Surrogate-model predictions

{"formula": "Cd(0001)/GaAs(110)", "xc": "ML-predicted r2SCAN+rVV10", "remark": "this method failed a lab check: work of separation", "work of separation [J m⁻²]": 0.65}